crystal  symmetry  case  theory  remark  (1+/0) thermodynamic transition level above the valence band edge [eV]
triclinic Ga<sub>3</sub>MgON<sub>3</sub>  P1  O<sub>N</sub>  ML-r2SCAN with HSE06 band edges  further charges may be stable  3.1